Learned estimates of DFT results

When C10H12CoO6S2 (P2_1/c, No. 14) is calculated with ML-r2SCAN+rVV10, the hole eff. mass is 11.7 m_e.
We ran ML-r2SCAN+rVV10 on Ga15In2LiBr18 (P3m1, No. 156) and found that its ΔH_f is -0.67 eV atom⁻¹.
We ran ML-r2SCAN on zinc tellurite (Pbca, No. 61) and found that its static relative permittivity is 11.7.
When non-crystalline Si–Ti–Sc–O–N (27.4 at.% Si, 6.8 at.% Ti, 3.4 at.% Sc, 40.6 at.% O and 21.9 at.% N) is calculated with an ML model of a learned potential, the mass per unit volume is 2.88 g/cm3.
When the thallium(0001)/barium fluoride (111) interface is calculated with ML-r2SCAN+rVV10 with HSE06 band edges, the n-SBH is 3.01 eV.
We ran ML-r2SCAN+U on MgV2Si4O11HF (P1, No. 1) (remark: without LO-TO splitting) and found that its highest optical phonon frequency at Γ is 2199 cm-1.
We ran ML-HSE06 + spin-orbit coupling on the interface of In0.375Al0.625As0.75Sb0.25 with In0.3125Al0.5625Ga0.125Sb, strained to GaSb (001) (remark: this method failed a lab check) and found that its valence band offset E_v(first layer) − E_v(second layer) is -0.45 eV.
We ran ML-HSE06 on Cd3BaB8O16 (P6_3, No. 173) and found that its predicted VBM–CBM gap is 5.49 eV.
When WSO6 (R-3) (at 300 K) is calculated with ML-r2SCAN, the isotopically pure lattice thermal conductivity is 10.5 W/(m·K).
We ran ML-r2SCAN on Tl4Zr2P4S15 (Pm, No. 6) and found that its average electron effective mass is 2.30 m_e.
When the interface of aluminum antimonide with indium phosphide, strained to Al0.25Ga0.75Sb (110) is calculated with ML-HSE06 + spin-orbit coupling (remark: this method failed a lab check), the conduction band offset E_c(second layer) − E_c(first layer) is -1.16 eV.
When Cr4TbCdSe8 (F-43m, No. 216) is calculated with ML-r2SCAN (remark: without LO-TO splitting), the highest optical phonon frequency at Γ is 265 cm-1.
We ran ML-r2SCAN+rVV10 with HSE06 band edges on the lanthanum disilicate (011)/AlScN2(010) (Pmc2_1) [wurtzite (10-10)] heterointerface and found that its valence band offset E_v(film) − E_v(substrate) is -2.27 eV.
We ran ML-r2SCAN+rVV10 on potassium iodide (100) on top of tetragonal germanium dioxide (100) (remark: this method failed a lab check) and found that its W_sep is 0.32 J/m2.
We ran ML-r2SCAN on a film of Sc3Si5 on zinc oxide (10-10) and found that its interfacial energy is -3.23 J/m2.
We ran an ML model of a dielectric-dependent hybrid + spin-orbit coupling on La0.5Bi0.5ScO3/K0.5Ag0.5Nb0.75Sb0.25O3 on BaTiO3(001) (remark: this method failed a lab check) and found that its conduction band offset E_c(second layer) − E_c(first layer) is -1.62 eV.